Machine-learning estimates, not calculations

[ML-predicted hybrid DFT (HSE06)] aluminum nitride, C-on-N substitution next to a Mo-on-Al substitution: binding energy Eb (positive if bound) for (C_N-Mo_Al)⁻ formed from C_N⁻ + Mo_Al⁰ = 0.5 eV
[estimated hybrid DFT (HSE06)] h-boron nitride, Cl-on-N substitution next to a Mn-on-B substitution: binding energy Eb (positive if bound) for neutral pair from neutral constituents = 3.69 eV
[surrogate hybrid DFT (HSE06)] 4H-silicon carbide, Sc-on-C substitution next to Cl at an interstitial site: binding energy Eb (positive if bound) for (Sc_C-Cl_i)²⁻ formed from Sc_C⁻ + Cl_i⁻ = 0.42 eV
[ML-estimated hybrid DFT (HSE06)] θ-aluminum oxide (C2/m, No. 12), Mg-on-Al substitution next to a Zr-on-Al substitution: binding energy Eb (positive if bound) for neutral pair from neutral constituents = 5.45 eV
[surrogate hybrid DFT (HSE06)] monoclinic zirconium dioxide, S-on-O substitution next to interstitial O: binding energy Eb (positive if bound) for EF = Ev + Eg/2 = 1.28 eV
[ML-predicted hybrid DFT (HSE06)] rutile GeO2 (P42/mnm), C on O's site next to Ga on Ge's site: binding energy Eb (positive if bound) for (C_O-Ga_Ge)²⁻ formed from C_O⁻ + Ga_Ge⁻ = -0.7 eV
[surrogate hybrid DFT (HSE06)] β-silicon nitride (P63/m, No. 176), Ca-on-Si substitution next to a Ge-on-Si substitution: binding energy Eb (positive if bound) for (Ca_Si-Ge_Si)²⁻ formed from Ca_Si²⁻ + Ge_Si⁰ = -0.05 eV
[estimated hybrid DFT (HSE06)] diamond cubic Si (Fd-3m), Au on Si's site next to Zn on Si's site: binding energy Eb (positive if bound) for neutral pair from neutral constituents = 1.68 eV
[estimated hybrid DFT (HSE06)] carbon (Fd-3m, No. 227), substitutional Al next to substitutional Te: binding energy Eb (positive if bound) for n-type limit, EF = Ec = 0.18 eV
[ML-hybrid DFT (HSE06)] cubic indium(III) oxide, C-on-In substitution next to a Ga-on-In substitution: binding energy Eb (positive if bound) for n-type limit, EF = Ec = 0.33 eV
[surrogate hybrid DFT (HSE06)] monoclinic gallium(III) oxide, Na-on-Ga substitution next to a P-on-O substitution: binding energy Eb (positive if bound) for Fermi level at the host's own trapped hole's level = 5.38 eV
[estimated hybrid DFT (HSE06)] gallium nitride, Ba-on-Ga substitution next to a N monovacancy: binding energy Eb (positive if bound) for n-type limit, EF = Ec = 2 eV
[ML-predicted hybrid DFT (HSE06)] baddeleyite-type hafnia, Te-on-O substitution next to C at an interstitial site: binding energy Eb (positive if bound) for (Te_O-C_i)⁴⁻ formed from Te_O⁻ + C_i³⁻ = 0.92 eV
[ML-hybrid DFT (HSE06)] hafnium silicate (I41/amd, No. 141), Ba-on-Si substitution next to a Sc-on-Si substitution: binding energy Eb (positive if bound) for (Ba_Si-Sc_Si)⁰ formed from Ba_Si⁺ + Sc_Si⁻ = 0.73 eV
[ML-estimated hybrid DFT (HSE06)] α-quartz silica (P3221, No. 154), Ca-on-Si substitution next to a S-on-O substitution: binding energy Eb (positive if bound) for (Ca_Si-S_O)²⁻ formed from Ca_Si²⁻ + S_O⁰ = 0.66 eV
[ML-estimated hybrid DFT (HSE06)] ordered Hf0.5Zr0.5O2 (Pc, No. 7), Al-on-Zr substitution next to a Hf monovacancy, ordered alloy: binding energy Eb (positive if bound) for (Al_Zr-V_Hf)³⁻ formed from Al_Zr⁻ + V_Hf²⁻ = 0.49 eV